# Learned estimates of DFT results for real and hypothetical materials

Rb₂Li₂UTaF₁₂ (space group P3̄1c, No. 163)
functional: ML-DFT (r2SCAN)
distance to the next conduction band of its spin: 0.01 eV